Estimates, from a fitted model

For each compound: ML-estimated formation enthalpy [eV/atom]; ML-estimated Debye θ [kelvin]; ML-estimated melting point [K]; ML-estimated average atomic volume [Å³ per atom]; ML-estimated bulk modulus [GPa]
V₂LiSi₃O₆ is -2.5 615 1583 10.80 124
MoPt₃ intermetallic is -0.22 314 1954 14.88 270
Na₂Mo₃Ce₂O₁₇Si₂ is -2.7 409 1435 13.34 86
Cs₄H₃IO₆ is -1.3 159 693 20.0 19.5
Bi0.97Ca1.03MgIrO6 is -1.9 390 1525 12.14 140
CdF₆Os is -2.0 212 771 14.35 21.5
Mg₂SiS₄ is -1.4 420 1506 19.82 60
Cr₇Ta₃ intermetallic is -0.07 428 2235 13.92 239
Fe23Lu6 is -0.11 341 1674 14.55 124
copper gallium oxide CuGa₂O₄ is -1.9 517 1599 10.30 181
rubidium molybdenum tungsten selenide Rb₀.₉₃Mo₂.₈₈W₀.₁₂Se₃ is -0.76 189 1296 23.9 32.0
barium nickel germanide BaNi₂Ge is -0.41 217 1308 20.8 64
Fe₂Ir intermetallic is -0.09 349 1849 13.11 199
Cs3PrNi9O10 is -1.4 272 1507 15.56 66
lanthanum cobalt sulfide LaCoS₃ is -1.5 317 1460 19.31 77
rubidium cobalt oxide RbCoO₂ is -1.5 308 1419 16.26 62